Machine-learning estimates, not calculations

## Pt (111) on a TaN-terminated TaN (11−21) (ε-TaN structure) substrate
ML-estimated r²SCAN+rVV10 results
remark: this method has passed no lab check, and failed one on pairs that react
W_sep: 3.84 J/m2

## Fm-3m PaAs(100) on C2/c BiVO4(010)
ML-estimated r²SCAN+rVV10 results
remark: this method failed a lab check: work of separation
W_sep: 2.04 J/m2

## orthorhombic Mo2C (101)/cubic RuAl (110) junction
ML-estimated r²SCAN+rVV10 results
W_sep: 4.34 J/m2

## tetragonal YSi2 (101)/TaN (10-11) [P-6m2] junction
ML-estimated r²SCAN+rVV10 results
W_sep: 3.11 J/m2

## orthorhombic Pd7Se4 (010)/cubic ThN (100) junction
ML-estimated r²SCAN+rVV10 results
W_sep: 2.82 J/m2

## P6/mmm TaB2(10-12) on P4/nmm HfSiS(001)
ML-estimated r²SCAN+rVV10 results
W_sep: 1.41 J/m2

## rock-salt InTe (111)/monoclinic Nb2O5 (100) junction
ML-estimated r²SCAN+rVV10 results
remark: this method failed a lab check: work of separation
W_sep: 0.6 J/m2

## hexagonal Tm (10-11)/rhombohedral CsICl2 (10-11) junction
ML-estimated r²SCAN+rVV10 results
remark: this method failed a lab check: work of separation
W_sep: 2.81 J/m2

## tetragonal Sn (110)/hexagonal Ti (10-10) junction
ML-estimated r²SCAN+rVV10 results
W_sep: 3.11 J/m2

## hexagonal Pd2Si (10-10)/cubic ZnSe (110) junction
ML-estimated r²SCAN+rVV10 results
remark: this method failed a lab check: work of separation
W_sep: 1.02 J/m2

## cubic ScAl3 (100)/monoclinic HfSe3 (001) junction
ML-estimated r²SCAN+rVV10 results
remark: this method failed a lab check: work of separation
W_sep: 1.18 J/m2

## Ce (001) on a Nb2C (01−12) (anti-CdI2 structure) substrate
ML-estimated r²SCAN+rVV10 results
remark: this method has passed no lab check, and failed one on pairs that react
W_sep: 3.05 J/m2

## fcc Al (110)/bcc V (110) junction
ML-estimated r²SCAN+rVV10 results
W_sep: 3.66 J/m2

## trigonal Ta2C (01-11)/orthorhombic TcP3 (100) junction
ML-estimated r²SCAN+rVV10 results
remark: this method failed a lab check: work of separation
W_sep: 2.83 J/m2

## hexagonal Sc5Si3 (0001)/bcc Nb (100) junction
ML-estimated r²SCAN+rVV10 results
W_sep: 3.12 J/m2

## cubic YSe (100)/orthorhombic SrHfO3 (010) junction
ML-estimated r²SCAN+rVV10 results
remark: this method failed a lab check: work of separation
W_sep: 1.45 J/m2